Provenance: each value below was estimated by a machine-learned model emulating the named method, and none was calculated or measured. Some random noise has been added.

With the ML-estimated r2SCAN functional, the dopant segregation energy for an extra Zn atom between lattice sites at the plane of contact between Hf (hcp) and SiGe(001) (remark: an idealized interface) works out to -2.0 eV.
With exchange and correlation described by ML-estimated r2SCAN, the interface segregation energy for Yb3Ge5 (AlB2 type with ordered vacancies) on Si(111) with an interstitial Hf atom at the interface (remark: an idealized interface) is -0.8 eV.
Note that the ML-estimated r2SCAN minimum segregation energy (interface minus semiconductor interior, at the most favourable site) for interstitial Cu at the Si(110) face beneath a layer of Sb (remark: an idealized interface) is -1.3 eV.
ML-estimated r2SCAN interface segregation energy (referenced to the dopant inside the semiconductor, negative if the best interface site attracts it) for the Mo interstitial at the interface that Si(001) forms with ZrGe (remark: an idealized interface): -2.6 eV.
[ML-estimated r2SCAN] The segregation energy (dopant energy at the best interface site minus that inside the semiconductor) for the V3Sn (relaxed from COD 1540204)/Si(111) interface with N at an interstitial site (remark: an idealized interface) is -0.9 eV.
[ML-estimated r2SCAN] The segregation energy (best interface site versus semiconductor bulk, negative values favour pile-up) for an interstitial Au atom at the interface that Si(001) forms with amorphous In0.8Nb0.2O1.7 (remark: an idealized interface; a learned potential made the glass) is -2.6 eV.
Density functional theory with ML-estimated r2SCAN puts the interfacial segregation energy (energy at the preferred interface site, taking the semiconductor interior as zero) for a single Be atom replacing Si located at the Si(111)/Ir boundary (remark: an idealized interface) at -1.3 eV.
For the solute segregation energy (energy with the dopant at its preferred interface site less that with it in the semiconductor) of the Ag interstitial sitting between the NbGe2 film and the SiGe(110) surface (remark: an idealized interface), ML-estimated r2SCAN yields about -1.8 eV.
Entry for P occupying one Si site at the interface between Sc2Pt and Si(110) (remark: an idealized interface): ML-estimated r2SCAN interfacial segregation energy (energy at the preferred interface site, taking the semiconductor interior as zero) = about -0.8 eV.
System: the Bi_Si substitutional defect at the LaSn3/Si(110) interface (remark: an idealized interface); functional: ML-estimated r2SCAN; segregation energy (energy change on moving the dopant from inside the semiconductor to its most stable interface site): about -2.3 eV.
Method: ML-estimated r2SCAN; property: bulk-to-interface segregation energy; structure: Zn occupying one Si site at the interface of Ta3Sn (relaxed from COD 4123983) on Si(110) (remark: an idealized interface); value: -1.9 eV.
Question: For one Be atom in place of a host Ge atom placed at the NbN (rock salt)-on-Ge(001) interface (remark: an idealized interface), what is the interfacial dopant segregation energy in ML-estimated r2SCAN? Answer: -0.4 eV.
Within ML-estimated r2SCAN, the interfacial segregation energy (energy at the preferred interface site, taking the semiconductor interior as zero) for the FeGe/Ge(001) heterointerface hosting a single Li interstitial (remark: an idealized interface) comes to about -0.78 eV.
Density functional theory with ML-estimated r2SCAN puts the energy of segregation (dopant at the optimal interface site minus dopant in the semiconductor) for one Pt atom in an interstitial position where Pt3Sn meets Ge(110) (remark: an idealized interface) at about -3.2 eV.
According to ML-estimated r2SCAN, the segregation energy (energy change on moving the dopant from inside the semiconductor to its most stable interface site) for substitutional Ge located at the Si(111)/Y boundary (remark: an idealized interface) equals -0.6 eV.
Result for substitutional N at the plane of contact between Ag and Ge(001) (remark: an idealized interface), ML-estimated r2SCAN level, solute segregation energy (energy with the dopant at its preferred interface site less that with it in the semiconductor): about -0.8 eV.
The ML-estimated r2SCAN functional places the dopant segregation energy (best interface site relative to the semiconductor interior, negative if the interface is preferred) for an interface between ErAs and Si(001) containing Al on a host lattice site (remark: an idealized interface) at -1.23 eV.
